Estimates, from a fitted model

KRb2AsO4? ML-estimated Young modulus is 35.1 gigapascals.